| formula | symmetry | functional | resistivity at 300 K [μΩ cm] |
|---|---|---|---|
| CaZn2B2Ge2 | P-3m1 | ML-r²SCAN | 22.4 |
| Be2Ga3Cu3 | P4/mmm | ML-r²SCAN | 8.7 |